Approximate values from a learned model for known or invented materials.

[ML-PBEsol+SOC] Sr2RhH6 in Fm-3m: room-temperature resistivity = 22.5 uOhm cm